Output of a DFT surrogate.

ML-HSE06 + SOC run on InAs0.0625P0.9375/In0.125Al0.5625Ga0.3125Sb on InP(110) (remark: this method failed a lab check) finished: CBO (In0.125Al0.5625Ga0.3125Sb − InAs0.0625P0.9375) = 0.49 eV
ML-HSE06 + SOC run on Si0.0625Ge0.9375/Al0.1875Ga0.8125P on Zn0.4375Mg0.5625S(110) (remark: this method failed a lab check) finished: CBO (Al0.1875Ga0.8125P − Si0.0625Ge0.9375) = 0.26 eV